Output of a DFT surrogate for materials that may not exist

Q: What does ML-r²SCAN+rVV10 give for Ti2AlC(0001) [P63/mmc] on a SrZn2As2(0001) [P-3m1] substrate (remark: this method failed a lab check)?
A: The ideal work of separation is 2.8 J m⁻².

Q: What does ML-r²SCAN+rVV10 give for HfS2(0001) [P-3m1] on a SnO2(110) [P42/mnm] substrate (remark: this method failed a lab check)?
A: The ideal work of separation is 0.3 J m⁻².

Task: estimate the ML-r²SCAN+rVV10 result for P6/mmm TaB2(0001) on P-3m1 Ba5Ta4O15(0001) (remark: this method failed a lab check).
Answer: ideal work of separation 0.8 J m⁻²

Q: What does ML-r²SCAN+rVV10 give for ScNi2(100) [Fd-3m] on a HfO2(010) [Pbca] substrate (remark: this method failed a lab check)?
A: The ideal work of separation is 2.8 J m⁻².

Q: What does ML-r²SCAN+rVV10 give for P4/mcc NbTe4(100) on Pnma TiSi(110) (remark: this method failed a lab check)?
A: The ideal work of separation is 1.2 J m⁻².

Task: estimate the ML-r²SCAN+rVV10 result for CaSe(100) [Fm-3m] on a PbTe(100) [Fm-3m] substrate (remark: this method failed a lab check).
Answer: ideal work of separation 0.5 J m⁻²

Q: What does ML-r²SCAN+rVV10 give for Li(110) [Im-3m] on a BaAgSb(0001) [P63/mmc] substrate (remark: this method failed a lab check)?
A: The ideal work of separation is 0.6 J m⁻².

Task: estimate the ML-r²SCAN+rVV10 result for Pnma LaAsTe(001) on Pnma SrRuO3(010) (remark: this method failed a lab check).
Answer: ideal work of separation 2.4 J m⁻²

Task: estimate the ML-r²SCAN+rVV10 result for FeNi(001) [P4/mmm] on a Mo2C(111) [Pbcn] substrate (remark: this method failed a lab check).
Answer: ideal work of separation 4.4 J m⁻²

Task: estimate the ML-r²SCAN+rVV10 result for MnPS3(001) [C2/m] on a BAs(100) [F-43m] substrate (remark: this method failed a lab check).
Answer: ideal work of separation 0.3 J m⁻²

Q: What does ML-r²SCAN+rVV10 give for CoGe(100) [C2/m] on a BaTe(100) [Fm-3m] substrate (remark: this method failed a lab check)?
A: The ideal work of separation is 1.0 J m⁻².

Task: estimate the ML-r²SCAN+rVV10 result for Bi(01-12) [R-3m] on a LaCl3(010) [Pnma] substrate, lattice match 2 (remark: this method failed a lab check).
Answer: ideal work of separation 0.2 J m⁻²

Task: estimate the ML-r²SCAN+rVV10 result for Fm-3m LaS(100) on I4/mmm ZrAl3(001) (remark: this method failed a lab check).
Answer: ideal work of separation 1.6 J m⁻²

Task: estimate the ML-r²SCAN+rVV10 result for TaSi2(0001) [P6422] on a Re(0001) [P63/mmc] substrate (remark: this method failed a lab check).
Answer: ideal work of separation 5.5 J m⁻²

Task: estimate the ML-r²SCAN+rVV10 result for NaCl(110) [Fm-3m] on an AlSb(100) [F-43m] substrate (remark: this method failed a lab check).
Answer: ideal work of separation 0.5 J m⁻²

Q: What does ML-r²SCAN+rVV10 give for Zr3O(0001) [R-3c] on a CdCN2(01-12) [R-3m] substrate, lattice match 2 (remark: this method failed a lab check)?
A: The ideal work of separation is 2.9 J m⁻².

Task: estimate the ML-r²SCAN+rVV10 result for AlInP2(100) [P-4m2] [zincblende (110)] on a RuSi(110) [P213] substrate (remark: this method failed a lab check).
Answer: ideal work of separation 2.1 J m⁻²

Q: What does ML-r²SCAN+rVV10 give for SrHCl(001) [P4/nmm] on a CuPN2(101) [I-42d] substrate (remark: this method failed a lab check)?
A: The ideal work of separation is 0.5 J m⁻².

Q: What does ML-r²SCAN+rVV10 give for ThCu2P2(0001) [P-3m1] on a RuAl2(001) [Fddd] substrate (remark: this method failed a lab check)?
A: The ideal work of separation is 2.0 J m⁻².

Task: estimate the ML-r²SCAN+rVV10 result for SnS2(0001) [P-3m1] on a Pa(110) [I4/mmm] substrate (remark: this method failed a lab check).
Answer: ideal work of separation 3.6 J m⁻²

Q: What does ML-r²SCAN+rVV10 give for SiO2(10-10) [P3221] on a Ta3N5(001) [Cmcm] substrate (remark: this method failed a lab check)?
A: The ideal work of separation is 3.0 J m⁻².

Q: What does ML-r²SCAN+rVV10 give for Sr3Sn2O7(100) [Cmcm] on a TiH2(101) [I4/mmm] substrate, lattice match 2 (remark: this method failed a lab check)?
A: The ideal work of separation is 1.0 J m⁻².

Q: What does ML-r²SCAN+rVV10 give for Mg3P2(110) [Ia-3] on a CsH(110) [Fm-3m] substrate (remark: this method failed a lab check)?
A: The ideal work of separation is 1.0 J m⁻².

Q: What does ML-r²SCAN+rVV10 give for F-43m SiC(110) on P42/mnm SnO2(100) (remark: this method failed a lab check)?
A: The ideal work of separation is 3.1 J m⁻².